Predictions of a model fitted to DFT for known or invented materials (not calculations).

Q: What does ML-r2SCAN give for the (001) surface of orthorhombic AlAuAg4 (space group Cmmm)?
A: The E_ads(O) from r2SCAN is 0.29 eV.

Task: estimate the ML model of the study of adsorption in HSE06 (starting from r2SCAN's structures) result for the (100) surface of tetragonal SnCdAg2S4 (space group I-4).
Answer: HSE06-calculated fluorine adsorption energy ΔE_F 0.41 eV

Task: estimate the ML-RPBE result for the (101) surface of CdCoIr (space group Imma).
Answer: RPBE adsorption energy of H -0.35 eV

Task: estimate the ML-RPBE result for the (130) surface of Ba3RuN3 (space group Cmcm).
Answer: RPBE adsorption energy of H -0.61 eV

Task: estimate the ML-RPBE result for the (010) surface of orthorhombic GeMo2N4 (space group Pmn21).
Answer: RPBE adsorption energy of H -0.61 eV

Q: What does ML-r2SCAN give for the (010) surface of InDyTe3 (space group Cc)?
A: The E_ads of NH3 (r2SCAN) is -1.32 eV.

Q: What does ML-r2SCAN give for the (100) surface of spinel Fe2MgO4?
A: The E_ads(C) from r2SCAN is 3.89 eV.

Task: estimate the ML model of the study of adsorption in HSE06+D4 (starting from r2SCAN's structures) result for the (010) surface of HfZr3O8 (space group P1).
Answer: energy of adsorption of OH from the D4-corrected HSE06 hybrid functional 1.36 eV

Q: What does ML-RPBE give for the (001) surface of ZrTe (space group I-42m)?
A: The RPBE adsorption energy of H is -0.48 eV.

Q: What does an ML model of the study of adsorption in HSE06+D4 (starting from r2SCAN's structures) give for the (10-12) surface of trigonal AuI (space group P3221)?
A: The HSE06-D4 Ead of H is 0.68 eV.

Task: estimate the ML model of the study of adsorption in HSE06 (starting from r2SCAN's structures) result for the (010) surface of monoclinic IrFeO4 (space group P2/c).
Answer: energy of adsorption of OH from the Heyd–Scuseria–Ernzerhof (HSE06) functional 1.13 eV

Q: What does an ML model of the study of adsorption in HSE06 (starting from r2SCAN's structures) give for the (0001) surface of trigonal CoInMo (space group P3212)?
A: The HSE06-calculated oxygen adsorption energy ΔE_O is 0.27 eV.

Q: What does an ML model of the study of adsorption in HSE06 (starting from r2SCAN's structures) give for the (111) surface of tetragonal Ta21La4C2N32 (space group P-42m)?
A: The energy of adsorption of OH from the Heyd–Scuseria–Ernzerhof (HSE06) functional is -1.57 eV.

Task: estimate the ML model of the study of adsorption in HSE06+D4 (starting from r2SCAN+rVV10's structures) result for the (001) surface of tetragonal Pd2Ti3 (space group I4/mmm).
Answer: energy of adsorption of CO from the D4-corrected HSE06 hybrid functional -2.53 eV

Task: estimate the ML model of the study of adsorption in HSE06 (starting from r2SCAN's structures) result for the (0001) surface of rhombohedral Sc2H4S (space group R-3m).
Answer: HSE06-calculated chlorine adsorption energy ΔE_Cl -0.21 eV

Q: What does ML-r2SCAN give for the (001) surface of orthorhombic ZrLa2Se5 (space group Pnma)?
A: The E_ads of NH3 (r2SCAN) is -1.04 eV.

Q: What does an ML model of the study of adsorption in HSE06 (starting from r2SCAN+rVV10's structures) give for the (10-12) surface of FeTa3S6 (space group P6322)?
A: The energy of adsorption of CO from the Heyd–Scuseria–Ernzerhof (HSE06) functional is -1.61 eV.

Q: What does ML-r2SCAN give for the (012) surface of orthorhombic Cr5Li6B5C12 (space group Fmm2)?
A: The E_ads(S) from r2SCAN is -2.34 eV.

Q: What does ML-RPBE give for the (110) surface of cubic Sn6Mg4Mn (space group F-43m)?
A: The RPBE adsorption energy of N is 0.18 eV.

Task: estimate the ML-r2SCAN result for the (001) surface of tetragonal AlPd5Te (space group P4/mmm).
Answer: E_ads of CO (r2SCAN) -1.72 eV

Q: What does ML-r2SCAN give for the (311) surface of BaFe2GeSe6 (space group C2/c)?
A: The E_ads(H) from r2SCAN is -0.04 eV.

Q: What does ML-RPBE give for the (10-11) surface of rhombohedral Ga6Cu11Lu2 (space group R-3m)?
A: The RPBE adsorption energy of H is -0.32 eV.

Q: What does an ML model of the study of adsorption in HSE06 (starting from r2SCAN+rVV10's structures) give for the (10-1) surface of monoclinic Mo2NiO7 (space group P21)?
A: The HSE06-calculated hydrogen adsorption energy ΔE_H is -0.42 eV.

Task: estimate the ML-r2SCAN result for the (301) surface of tetragonal Ho4As3S (space group I4/mmm).
Answer: E_ads(H) from r2SCAN 0.44 eV

Q: What does ML-BEEF-vdW, on RPBE's structures give for the (110) surface of tetragonal Ni4VP2 (space group P42/mnm)?
A: The adsorption energy ΔE_H calculated with the BEEF-vdW functional is -0.57 eV.

Task: estimate the ML model of the study of adsorption in HSE06+D4 (starting from r2SCAN's structures) result for the (001) surface of orthorhombic PbSrO3 (space group Pnma).
Answer: HSE06-D4 Ead of H -1.95 eV

Task: estimate the ML model of the study of adsorption in HSE06+D4 (starting from r2SCAN+rVV10's structures) result for the (111) surface of orthorhombic Sr5Ge7 (space group Amm2).
Answer: HSE06-D4 Ead of O -1.12 eV

Task: estimate the ML-r2SCAN result for the (11-24) surface of SrNiCoF6 (space group P-31c).
Answer: E_ads(O) from r2SCAN 1.74 eV

Task: estimate the ML-BEEF-vdW, on RPBE's structures result for the (112) surface of orthorhombic SnPdNb2 (space group Immm).
Answer: BEEF-vdW adsorption energy of CH3 0.27 eV

Task: estimate the ML-r2SCAN result for the (011) surface of monoclinic Sn2PtNi (space group P21/m).
Answer: E_ads(O) from r2SCAN 1.03 eV

Q: What does an ML model of the study of adsorption in HSE06 (starting from r2SCAN's structures) give for the (111) surface of orthorhombic BYO3 (space group Pnma)?
A: The HSE06-calculated sulfur adsorption energy ΔE_S is 0.96 eV.

Q: What does ML-RPBE give for the (112) surface of tetragonal ScYSb (space group P4/nmm)?
A: The RPBE adsorption energy of C is 1.54 eV.